Crystal	Symmetry	Theory	Reflectance at the dip [%]
BaMgMn2Zn2	P4/mmm	ML-DFT-r2SCAN	47.9